formula & symmetry & functional & result \\
\hline
TiSr2Sn2 & Pmmn & ML-r²SCAN & ρλ along the worst axis 339 ×10⁻¹⁶ Ω m² \\
YCu8P2 & C2/m & ML-r²SCAN & lightness (L*) 77.5 \\